Surrogate-model predictions for materials that may not exist:

Formula & Functional & Remark & n-type barrier height [eV] \\
\hline
1L PdS2 supported on Au (111) & ML-r2SCAN+rVV10 with HSE06 band edges & this method failed a lab check & 0.59 \\
monolayer WSi2N4 on Zn(0001) & ML-r2SCAN+rVV10 with HSE06 band edges & this method failed a lab check & 0.96 \\
1L HfSe2 supported on Y (0001) & ML-r2SCAN+rVV10 with HSE06 band edges & this method failed a lab check & 0.17 \\
monolayer BiOBr on Pb(111) & ML-r2SCAN+rVV10 with HSE06 band edges & this method failed a lab check & -0.43 \\
1L MoTe2 supported on TiS2 & ML-r2SCAN+rVV10 with HSE06 band edges & this method failed a lab check & 1.42 \\
1L SnSe2 supported on Ru (10-10) & ML-r2SCAN+rVV10 with HSE06 band edges & this method failed a lab check & 0.38 \\
1L PtSe2 supported on Cu3Au (111) & ML-r2SCAN+rVV10 with HSE06 band edges & this method failed a lab check & 0.87 \\
1L MoTe2 supported on Rh (100) & ML-r2SCAN+rVV10 with HSE06 band edges & this method failed a lab check & 0.79 \\
1L ZrSe2 supported on Cu (111) & ML-r2SCAN+rVV10 with HSE06 band edges & this method failed a lab check & 0.22 \\
1L SnSe supported on Mo (100) & ML-r2SCAN+rVV10 with HSE06 band edges & this method failed a lab check & 0.64 \\
monolayer WSi2N4 on Zr(0001) & ML-r2SCAN+rVV10 with HSE06 band edges & this method failed a lab check & 0.41 \\
1L BiOI supported on Cu3Au (111) & ML-r2SCAN+rVV10 with HSE06 band edges & this method failed a lab check & -0.45 \\
1L BiOCl supported on Ti3C2Cl2 & ML-r2SCAN+rVV10 with HSE06 band edges & this method failed a lab check & -0.02 \\
monolayer ZrS2 on TaS2 & ML-r2SCAN+rVV10 with HSE06 band edges & this method failed a lab check & 1.03 \\
1L HfS2 supported on NiAl (110) & ML-r2SCAN+rVV10 with HSE06 band edges & this method failed a lab check & 0.31 \\
1L GeS supported on Pb (100) & ML-r2SCAN+rVV10 with HSE06 band edges & this method failed a lab check & 0.88 \\
1L PdS2 supported on MoSi2 (110) & ML-r2SCAN+rVV10 with HSE06 band edges & this method failed a lab check & 0.67 \\
1L MoS2 supported on ZrSiSe & ML-r2SCAN+rVV10 with HSE06 band edges & this method failed a lab check & 0.81 \\
1L TiS3 supported on 1T-TaS2 & ML-r2SCAN+rVV10 with HSE06 band edges & this method failed a lab check & 0.59 \\
1L MoSi2N4 supported on TaN (100) & ML-r2SCAN+rVV10 with HSE06 band edges & this method failed a lab check & -0.15 \\
1L SnO supported on TiSe2 & ML-r2SCAN+rVV10 with HSE06 band edges & this method failed a lab check & 3.02 \\
1L PbI2 supported on Re (0001) & ML-r2SCAN+rVV10 with HSE06 band edges & this method failed a lab check & -0.09 \\
1L PbI2 supported on CuZn (110) & ML-r2SCAN+rVV10 with HSE06 band edges & this method failed a lab check & 0.25 \\
1L PdS2 supported on Sb (01-12) & ML-r2SCAN+rVV10 with HSE06 band edges & this method failed a lab check & 0.48 \\